Surrogate-model predictions for possibly hypothetical materials:

Calculations on Al4SnSb2Se (I-42m, tetragonal) with ML-HSE yield an electronic contribution to the dielectric constant of 10.0.